Neural-network predictions

compound; symmetry; system; method; remark; defect formation energy at mid-gap [eV]
SrCuSeF; Pc; F-on-Se antisite, in the growth that favours it most; ML-r2SCAN with HSE06 band edges; further charges may be stable; 2.29